Sb2TeSe2 (space group R-3m), (01-18) slab, from the bulk band edges
functional: ML-HSE06 hybrid DFT
ionization potential: 4.92 eV

HfCr2NiO6 (space group R3)
functional: ML-r2SCAN+U
formation energy: -2.57 eV per atom

Ta3Si (space group P42/n), (211) slab
functional: ML-r2SCAN+rVV10
surface energy: 3.03 J/m²

trigonal SiO2(10-10) covered by monoclinic Ta2O5(111)
functional: ML-r2SCAN+rVV10 with HSE06 band edges
valence offset (film less substrate): 0.77 eV

La3SrTe4 (space group Cmmm)
functional: ML-r2SCAN+rVV10
shear modulus: 26.6 GPa

SnRbGeSiP3 (space group C2/m), Ba_{Rb}
functional: ML-r2SCAN+rVV10 with HSE06 band edges
remark: further charges may be stable
transition level above valence band (+1/0): 1.61 eV

InMoNbB2 (space group Cmcm), (130) slab
functional: ML-r2SCAN+rVV10
work function: 4.41 eV

Co(0001)/1L-PdS2 junction
functional: ML-r2SCAN+rVV10
unrelaxed work of separation: 2.22 J/m²

C16H20BrN (space group P21)
functional: ML-r2SCAN+rVV10
formation energy: -0.07 eV per atom

Al3K2NaSb2Te2Cl2 (space group P-4m2), V_{Te}
functional: an ML model of the study of a defect (r2SCAN+rVV10, against HSE06's band edges)
remark: further charges may be stable
defect's formation energy in mid-gap, under the growth that favours it: 1.75 eV

film of W3Nb on a-Al2O3
functional: ML-r2SCAN meta-GGA
remark: a learned potential made the glass; this method failed a lab check
effective work function: 3.96 eV

Ni4O3 (space group P2/m)
functional: ML-DFT (PBEsol)
bulk modulus: 202 GPa